Properties predicted by machine learning:

baddeleyite-type HfO2 (−111)–Tl (0001) interface by ML-r2SCAN+rVV10 with HSE06 band edges → n-SBH 1.45 eV
BeO (11−20)–Al (111) interface by ML-r2SCAN+rVV10 with HSE06 band edges → n-SBH 4.39 eV
CaTiO3 (001)–Ir (111) interface by ML-r2SCAN+rVV10 with HSE06 band edges → n-SBH 0.57 eV
Ag(111) on MgSiN2(100) (β-NaFeO2 structure) by ML-r2SCAN+rVV10 with HSE06 band edges → n-SBH 3.44 eV
YF3 (111)–Zr (0001) interface by ML-r2SCAN+rVV10 with HSE06 band edges → n-SBH 3.08 eV
LiYF4 (112)–Os (0001) interface by ML-r2SCAN+rVV10 with HSE06 band edges → n-SBH 4.47 eV
MgWO4 (010)–RuAl (110) interface by ML-r2SCAN+rVV10 with HSE06 band edges → n-SBH 0.68 eV
Cu3Au(111) on La2SiO5(100) (X1 oxyorthosilicate structure) by ML-r2SCAN+rVV10 with HSE06 band edges → n-SBH 3.01 eV
SrO (110)–Re (0001) interface by ML-r2SCAN+rVV10 with HSE06 band edges → n-SBH 1.33 eV
Sb2O3 (100)–Pd (001) interface by ML-r2SCAN+rVV10 with HSE06 band edges → n-SBH 1.63 eV
CeO2 (111)–Ni (001) interface by ML-r2SCAN+rVV10 with HSE06 band edges → n-SBH 0.82 eV
Pb(111) on Hf-ended SrHfO3(010) (orthorhombic perovskite structure) by ML-r2SCAN+rVV10 with HSE06 band edges → n-SBH 2.46 eV
Li2O (111)–Ni (111) interface by ML-r2SCAN+rVV10 with HSE06 band edges → n-SBH 5.03 eV
brookite-type TiO2 (110)–Pd (001) interface by ML-r2SCAN+rVV10 with HSE06 band edges → n-SBH 0.71 eV
LiF (110)–CoAl (110) interface by ML-r2SCAN+rVV10 with HSE06 band edges → n-SBH 5.65 eV
Cr(110) on PbO(001) (litharge structure) by ML-r2SCAN+rVV10 with HSE06 band edges → n-SBH 0.54 eV
Ca-terminated CaSnO3 (010)–Cd (0001) interface by ML-r2SCAN+rVV10 with HSE06 band edges → n-SBH 0.71 eV
Y2O3 (110)–Ru (0001) interface by ML-r2SCAN+rVV10 with HSE06 band edges → n-SBH 2.41 eV
Li3PO4 (010)–TiN (001) interface by ML-r2SCAN+rVV10 with HSE06 band edges → n-SBH 2.70 eV
Re(0001) on Y2Si2O7(111) (thortveitite structure) by ML-r2SCAN+rVV10 with HSE06 band edges → n-SBH 2.35 eV
Tl(0001) on CaTiO3(001) (orthorhombic perovskite structure) by ML-r2SCAN+rVV10 with HSE06 band edges → n-SBH 0.26 eV
baddeleyite-type ZrO2 (001)–Na (110) interface by ML-r2SCAN+rVV10 with HSE06 band edges → n-SBH 0.55 eV
CaTiO3 (100)–Zn (0001) interface by ML-r2SCAN+rVV10 with HSE06 band edges → n-SBH 0.19 eV
La2O3 (0001)–W (110) interface by ML-r2SCAN+rVV10 with HSE06 band edges → n-SBH 1.45 eV
La2SiO5 (100)–Sb (0001) interface by ML-r2SCAN+rVV10 with HSE06 band edges → n-SBH 3.65 eV
Ta2O5 (111)–RuAl (110) interface by ML-r2SCAN+rVV10 with HSE06 band edges → n-SBH 1.11 eV
Ca-terminated CaSnO3 (010)–TiN (001) interface by ML-r2SCAN+rVV10 with HSE06 band edges → n-SBH -0.17 eV
BaWO4 (001)–Ga (010) interface by ML-r2SCAN+rVV10 with HSE06 band edges → n-SBH 1.91 eV
GaN (10−10)–Zn (0001) interface by ML-r2SCAN+rVV10 with HSE06 band edges → n-SBH 1.17 eV
β-silicon nitride-type Si3N4 (10−10)–Pt3Sn (111) interface by ML-r2SCAN+rVV10 with HSE06 band edges → n-SBH 4.08 eV
PbF2 (111)–Hf (0001) interface by ML-r2SCAN+rVV10 with HSE06 band edges → n-SBH 2.04 eV
CuZn(110) on Sc2Si2O7(110) (thortveitite structure) by ML-r2SCAN+rVV10 with HSE06 band edges → n-SBH 1.94 eV